| compound | space group | system | method | result |
|---|---|---|---|---|
| KCe4Tl3Ag4Cl24 | No. 8 | - | ML-r2SCAN+rVV10 and HSE06 | static ε_r 10.6 |
| LuSb2O4Cl | No. 123 | (103) face | ML-DFT-r2SCAN | ionisation energy 5.61 eV |
| Sr2CuZn3Sn4 | No. 115 | - | ML-DFT-r2SCAN | estimated bandgap energy 0.00 eV |
| C17H14ClIO2S | P-1 | neutral C vacancy, C-rich | ML-r2SCAN+rVV10 | defect formation enthalpy ΔH_f 0.23 eV |